We used a machine-learned model to estimate what the named method would give for every value below; these are not calculations or measurements. Some random noise has been added.

For reference, the surrogate HSE06 incremental binding energy (separate cluster and interstitial minus the combined complex, all neutral) for a vacancy with one S on neighbouring lattice sites in Ge (Fd-3m) with interstitial Zr attached is 3.23 eV.
For the Hf_i defect added to a vacancy whose nearest neighbours include three C in Ge (remark: all defects neutral), surrogate HSE06 gives the stepwise interstitial binding energy as 6.19 eV.
Within the surrogate HSE06 approximation, the overall cluster binding energy (all species neutral, positive when more stable than the fully separated parts) for a complex of one vacancy and one Zn and three In on adjoining lattice sites in Si (Fd-3m) takes the value 6.8 eV.
If surrogate HSE06 is used for the nearest-neighbour pair of an extra F atom between lattice sites and the Cd-on-Ge substitution in germanium (remark: all defects neutral), the resulting pair binding energy is about 1.2 eV.
As for S at an interstitial site attached to a vacancy decorated with four Be on adjacent substitutional sites in silicon (remark: all defects neutral), the interstitial-to-cluster binding energy with surrogate HSE06 comes out at 5.8 eV.
For reference, the surrogate HSE06 neutral-interstitial binding energy for a vacancy whose nearest neighbours include three N in Si (Fd-3m) with the Ni_i defect attached is about 1.25 eV.
The entry for the defect in Si (Fd-3m) made by adding an interstitial Ag atom to a monovacancy with three Al substituted in its first shell records the surrogate HSE06 interstitial detachment energy (cost of moving the added interstitial far from the cluster, all species neutral) as about 3.2 eV.
If you need the capture energy (drop in energy on adding one neutral interstitial to the neutral cluster) for the complex formed when the W_i defect joins the vacancy-centred AlV cluster in germanium, surrogate HSE06 gives 2.70 eV.
We consider the Cr_i defect and Sb at a site normally held by Si in adjacent positions in the Si lattice, for which the surrogate HSE06 neutral-state binding energy is about 0.4 eV.
If you need the pair binding energy (energy of the isolated neutral defects minus that of the neutral pair) for silicon containing a single As atom replacing Si and Zn at an interstitial site as nearest neighbours, surrogate HSE06 gives 0.2 eV.
The table lists the surrogate HSE06 defect-defect binding energy for the Li-on-Si substitution with an interstitial Zn atom as its nearest neighbour in SiGe, ordered as zinc blende (the real alloy is random) (remark: all defects neutral) as 4.0 eV.
With the surrogate HSE06 functional, the total binding energy (fully separated minus clustered, neutral charge states throughout) for a vacant site bordered by one In and two C in substitutional positions in Si works out to 2.8 eV.
[surrogate HSE06] The pair binding energy (energy of the isolated neutral defects minus that of the neutral pair) for a defect pair in Ge (Fd-3m) with Zr at an interstitial site next to the Au_i defect is 1.4 eV.
As for Ag occupying one Si site and an extra Zn atom between lattice sites on neighbouring sites in SiGe, the pairing energy (isolated neutral defects minus neutral pair, positive if bound) with surrogate HSE06 comes out at 2.0 eV.
For Ge containing the Cu_i defect and a substitutional Ni atom as nearest neighbours, surrogate HSE06 gives the neutral binding energy (referenced to the two isolated neutral defects, positive if pairing is favoured) as 1.9 eV.
